ML estimates for materials that may not exist

The Li_Zn defect in ZnBe3Te4 in P-43m was studied in ML-HSE06 (remark: further charges may be stable), where its (0/-) thermodynamic transition level above the valence band edge equals 0.09 eV. C6H4Cl2N2NiS in Pmma was studied in ML-r2SCAN+rVV10 (remark: without LO-TO splitting), where its ω_max(Γ) equals 3296 cm⁻¹. Within an ML model of a dielectric-dependent hybrid+SOC, the interface of KSbO3 with Sr0.5Pb0.5Sn0.25Ti0.75O3 on LaGaO3(001) (remark: this method failed a lab check) is found to have a conduction band step from KSbO3 to Sr0.5Pb0.5Sn0.25Ti0.75O3 of 2.56 eV. Within ML-r2SCAN, silicon zirconium tantalum oxynitride glass (Zr/(Si+Zr+Ta) = 0.14, Ta/(Si+Zr+Ta) = 0.05, N/(N+O) = 0.5) (remark: a learned potential made the glass) is found to have a static relative permittivity εr of 8.9.